# Values estimated by a neural network for real and hypothetical materials (not simulated directly)

When Ag (111) (Fm-3m) on SrF2 (111) (Fm-3m), coincidence cell 2 is calculated with ML-r2SCAN+rVV10, the interfacial dipole is 0.80 eV.